Estimates, from a fitted model

Columns: ML-estimated lattice parameter c [nm]; ML-estimated Debye temperature [K]; ML-estimated volume per atom [Å³ per atom]
Sr3Si9B36C [R3m] 1.316 940 10.36
NiMo₇I₁₂ [R3̄, no. 148] 1.450 135 31.4
CuIrNd [P-62m] 0.619 211 18.39
KZn4As3 [R-3m] 1.548 234 22.0
GdTlTe [P6̄2m, no. 189] 0.792 161 29.3
Ba₃NaRu₀.₈Ta₀.₂O₆ [R3̄c, no. 167] 1.308 315 16.08
Hf₀.₅Zr₀.₅ [P6₃/mmc, no. 194] 0.604 240 22.8
Sr₃LuRu₂O₉ [P6₃/mmc, no. 194] 1.349 402 13.11
CdHg₃C₆S₅.₇Se₀.₃N₆Cl₂ [R3c, no. 161] 0.896 149 21.5
V(FeGe)₆ [P6/mmm, no. 191] 0.667 454 13.23
SrPtSb [I4₁md, no. 109] 0.915 210 26.4
La₃TaCl₃O₆ [P6₃/m, no. 176] 0.528 337 16.34
S₀.₉Se₀.₁ [P6₃/mmc, no. 194] 0.4958 178 25.7
CsTbMn [P4/nmm, no. 129] 1.024 115 40.3
MgCuAs₀.₉₆Se₀.₀₄ [P4/nmm, no. 129] 0.679 306 16.66
Ca₂Ba₁₂P₇ [P6̄, no. 174] 1.083 173 36.3